{"compound": "Ba₁₄Mg₃Al", "space_group": "P4₂/m, No. 84", "method": "ML-r2SCAN", "interband part of Im ε(ω) at a photon energy of 1.25 eV": 20.8}
{"compound": "LaIrSb", "space_group": "Pnma, No. 62", "method": "ML-r2SCAN", "interband part of Im ε(ω) at a photon energy of 1.25 eV": 15.6}
{"compound": "HfZnSb2", "space_group": "Amm2", "method": "ML-r2SCAN", "interband part of Im ε(ω) at a photon energy of 1.25 eV": 21.2}
{"compound": "Mn₆AsTe₃Se₂", "space_group": "C2/m, No. 12", "method": "ML-r2SCAN+rVV10", "interband part of Im ε(ω) at a photon energy of 1.25 eV": 7.2}
{"compound": "Hf₃Zr₄NbZn₆Fe₄", "space_group": "P4/mmm, No. 123", "method": "ML-r2SCAN", "interband part of Im ε(ω) at a photon energy of 1.25 eV": 29.6}
{"compound": "Al₅Ga₅Cu₂W₄", "space_group": "I4̄, No. 82", "method": "ML-r2SCAN", "interband part of Im ε(ω) at a photon energy of 1.25 eV": 23.7}
{"compound": "Y₃MgCu₂RuIn₂", "space_group": "P1, No. 1", "method": "ML-r2SCAN", "interband part of Im ε(ω) at a photon energy of 1.25 eV": 25.3}
{"compound": "Sr14La6Ni9Au8", "space_group": "Pnma", "method": "ML-r2SCAN", "interband part of Im ε(ω) at a photon energy of 1.25 eV": 25.0}